## EuBiSb2 (europium bismuth antimonide) (P4/mmm, #123)
ML-r²SCAN+rVV10 results
remark: probably metallic, and in good metals electrons carry most of the heat
minimum lattice thermal conductivity: 0.359 W/(m K)

## LaYAl8Ge4Pd2 (R-3m)
ML-DFT (r2SCAN) results
remark: probably metallic, and in good metals electrons carry most of the heat
minimum lattice thermal conductivity: 0.92 W/(m K)

## NiScRb3I3O8 (P2/m, #10)
ML-DFT (r2SCAN) results
minimum lattice thermal conductivity: 0.638 W/(m K)

## intermetallic Y5PdAl19 (I4mm, #107)
ML-DFT (r2SCAN) results
remark: probably metallic, and in good metals electrons carry most of the heat
minimum lattice thermal conductivity: 0.99 W/(m K)

## intermetallic Y6ScIn2 (P63mc, #186)
ML-DFT (r2SCAN) results
remark: probably metallic, and in good metals electrons carry most of the heat
minimum lattice thermal conductivity: 0.520 W/(m K)

## Hg6Pd2Se3S4 (P63mc)
ML-r²SCAN+rVV10 results
minimum lattice thermal conductivity: 0.337 W/(m K)

## Ge2H12FeN10O6 (P-1, #2)
ML-r²SCAN+rVV10 results
minimum lattice thermal conductivity: 1.28 W/(m K)

## SnCr3O13P3 (P21/m, #11)
ML-r²SCAN+U results
minimum lattice thermal conductivity: 1.54 W/(m K)

## intermetallic YMgRh4 (F-43m, #216)
ML-DFT (r2SCAN) results
remark: probably metallic, and in good metals electrons carry most of the heat
minimum lattice thermal conductivity: 0.90 W/(m K)

## intermetallic VPdCo4Ga2 (R-3m, #166)
ML-DFT (r2SCAN) results
remark: probably metallic, and in good metals electrons carry most of the heat
minimum lattice thermal conductivity: 1.25 W/(m K)

## intermetallic Sc6Ru5Mn (Immm, #71)
ML-DFT (r2SCAN) results
remark: probably metallic, and in good metals electrons carry most of the heat
minimum lattice thermal conductivity: 0.98 W/(m K)

## intermetallic Mg4La3Ga (P4/mmm, #123)
ML-DFT (r2SCAN) results
remark: probably metallic, and in good metals electrons carry most of the heat
minimum lattice thermal conductivity: 0.509 W/(m K)

## Na5YMoSe7 (sodium yttrium molybdenum selenide) (P312, #149)
ML-DFT (r2SCAN) results
minimum lattice thermal conductivity: 0.466 W/(m K)

## Zr5As3N (P63/mcm, #193)
ML-DFT (r2SCAN) results
remark: probably metallic, and in good metals electrons carry most of the heat
minimum lattice thermal conductivity: 1.03 W/(m K)

## V5As (vanadium arsenide) (Cmmm, #65)
ML-DFT (r2SCAN) results
remark: probably metallic, and in good metals electrons carry most of the heat
minimum lattice thermal conductivity: 1.30 W/(m K)

## Ra2SrOsO6 (radium strontium osmium oxide) (Fm-3m, #225)
ML-DFT (r2SCAN) results
remark: probably metallic, and in good metals electrons carry most of the heat
minimum lattice thermal conductivity: 0.800 W/(m K)

## Ga20Y11SbO48 (F222, #22)
ML-DFT (r2SCAN) results
minimum lattice thermal conductivity: 1.56 W/(m K)

## CoMn2NiIn (P2/c)
ML-DFT (r2SCAN) results
remark: probably metallic, and in good metals electrons carry most of the heat
minimum lattice thermal conductivity: 0.99 W/(m K)

## Hg6FeGaNbAc3 (P63/mmc, #194)
ML-DFT (r2SCAN) results
remark: probably metallic, and in good metals electrons carry most of the heat
minimum lattice thermal conductivity: 0.359 W/(m K)

## intermetallic La2Zn5In (Amm2, #38)
ML-DFT (r2SCAN) results
remark: probably metallic, and in good metals electrons carry most of the heat
minimum lattice thermal conductivity: 0.582 W/(m K)

## Ca9As2S6 (P-31m, #162)
ML-DFT (r2SCAN) results
minimum lattice thermal conductivity: 0.84 W/(m K)

## LaAu2Sb (Pmmm)
ML-DFT (r2SCAN) results
remark: probably metallic, and in good metals electrons carry most of the heat
minimum lattice thermal conductivity: 0.408 W/(m K)

## Na2F (sodium fluoride) (P-3m1, #164)
ML-DFT (r2SCAN) results
remark: probably metallic, and in good metals electrons carry most of the heat
minimum lattice thermal conductivity: 0.636 W/(m K)

## intermetallic Ni5Ir (C2/m, #12)
ML-DFT (r2SCAN) results
remark: probably metallic, and in good metals electrons carry most of the heat
minimum lattice thermal conductivity: 1.27 W/(m K)

## LiCu2F5 (Cmcm)
ML-DFT (r2SCAN) results
minimum lattice thermal conductivity: 1.06 W/(m K)

## Au5SnGaZn15Sr (P4/m, #83)
ML-DFT (r2SCAN) results
remark: probably metallic, and in good metals electrons carry most of the heat
minimum lattice thermal conductivity: 0.556 W/(m K)

## intermetallic Y4MgNi (F-43m, #216)
ML-DFT (r2SCAN) results
remark: probably metallic, and in good metals electrons carry most of the heat
minimum lattice thermal conductivity: 0.523 W/(m K)

## RaZn2P2 (radium zinc phosphide) (I4/mmm, #139)
ML-DFT (r2SCAN) results
minimum lattice thermal conductivity: 0.613 W/(m K)

## intermetallic CaCu8Ni6Pd3 (C2, #5)
ML-DFT (r2SCAN) results
remark: probably metallic, and in good metals electrons carry most of the heat
minimum lattice thermal conductivity: 1.03 W/(m K)

## Au16Ru15Ir3NiV5 (Immm, #71)
ML-DFT (r2SCAN) results
remark: probably metallic, and in good metals electrons carry most of the heat
minimum lattice thermal conductivity: 0.801 W/(m K)

## intermetallic YRhTi5 (P4/mmm, #123)
ML-DFT (r2SCAN) results
remark: probably metallic, and in good metals electrons carry most of the heat
minimum lattice thermal conductivity: 0.88 W/(m K)

## InRu7 (Fmmm)
ML-DFT (r2SCAN) results
remark: probably metallic, and in good metals electrons carry most of the heat
minimum lattice thermal conductivity: 1.22 W/(m K)